Surrogate-model predictions

crystal, theory, remark, work of separation [J/m²]
CuI (100) (F-43m) deposited on AgGaSe2 (101) (I-42d), ML-estimated r²SCAN+rVV10, -, 0.39
LaRh (111) (Cmcm) deposited on CsF (100) (Fm-3m), ML-estimated r²SCAN+rVV10, this method failed a lab check: work of separation, 0.58
DyH2 (110) (Fm-3m) deposited on TiB2 (10-11) (P6/mmm), ML-estimated r²SCAN+rVV10, -, 2.08
P4/mmm MnIr(110) on F-43m BeSe(110), ML-estimated r²SCAN+rVV10, this method failed a lab check: work of separation, 1.68
I41/amd Sn(110) on F-43m ZnTe(110), ML-estimated r²SCAN+rVV10, this method failed a lab check: work of separation, 0.62
FeRh (110) (Pm-3m) deposited on Cu3Al (021) (Pmmn), ML-estimated r²SCAN+rVV10, -, 3.46
MnPd (110) (P4/mmm) deposited on Mo2GaC (0001) (P63/mmc), ML-estimated r²SCAN+rVV10, -, 4.18
P42/mnm TaO2(100) on Pca21 ZrO2(100), ML-estimated r²SCAN+rVV10, this method failed a lab check: work of separation, 1.98
HoS (100) (Fm-3m) deposited on ZrH2 (112) (I4/mmm), ML-estimated r²SCAN+rVV10, -, 1.42
Cd (0001) (P63/mmc) deposited on Al2O3 (01-12) (R-3c), ML-estimated r²SCAN+rVV10, this method failed a lab check: work of separation, 0.62
I41/amd TiO2(112) on C2/c Y2MoO6(100), ML-estimated r²SCAN+rVV10, -, 1.52
Immm V3B4(001) on I41/amd Mo2N(001), ML-estimated r²SCAN+rVV10, -, 6.45
Pt2Ge (11-21) (P-62m) deposited on Pt (111) (Fm-3m), ML-estimated r²SCAN+rVV10, -, 3.23
Ti6Ge5 (010) (Ibam) deposited on HfB2 (10-11) (P6/mmm), ML-estimated r²SCAN+rVV10, -, 3.38
CrB4 (101) (Pnnm) deposited on V3B2 (201) (P4/mbm), ML-estimated r²SCAN+rVV10, -, 4.43
Zr5Si3 (0001) (P63/mcm) deposited on Pt2Si (101) (I4/mmm), ML-estimated r²SCAN+rVV10, -, 3.51